ML estimates for materials that may not exist (not first-principles results):

According to ML-r²SCAN+rVV10, Pb(001) on B-ended W2B(001) (CuAl2 structure) (remark: this method failed a lab check) has a work of separation of 1.4 J/m².

According to ML-r²SCAN+rVV10, the rhenium trioxide-type ReO3 (110)/CuZn (110) interface (remark: this method failed a lab check) has a work of separation of 0.8 J/m².